Properties predicted by machine learning (not simulated directly):

ML-r2SCAN run on magnesium tantalate [R3, rhombohedral], (21̄1̄3) surface finished: ionization potential = 7.47 eV
ML-r2SCAN run on cesium rubidium sodium arsenide Cs₂RbNa₆As₃ [Pmmn, orthorhombic], (011) surface finished: ionization potential = 1.98 eV
ML-r2SCAN+rVV10 run on potassium strontium cadmium fluoride K₂SrCdF₆ [P2₁/c, monoclinic], (100) surface finished: ionization potential = 7.17 eV
ML-r2SCAN+rVV10 run on gold indium molybdenum sulfide AuInMoS₄ [P4̄m2, tetragonal], (112) surface finished: ionization potential = 5.58 eV